Surrogate-model predictions

{"compound": "SiC", "system": "interstitial Nb atoms carrying total charge +3, 3C", "method": "ML-predicted r2SCAN", "energy barrier for diffusion (excluding formation) [eV]": 2.42}